# A fitted model's guesses for real and hypothetical materials

B6 Rh21 Ti2 in No. 225; ML-r2SCAN meta-GGA; bulk modulus B: 270 GPa
At5 H6 O2 Ti7 in No. 4; ML-r²SCAN + SOC; bandgap (r2SCAN, SOC included): 0.28 eV
MgAgZnGa2 in I4mm; ML-r2SCAN meta-GGA; unscreened plasma energy of the conduction electrons: 7.54 eV
Ba1 F7 Mo1 in No. 195; ML-r²SCAN+U and HSE06; ionic dielectric constant: 6.7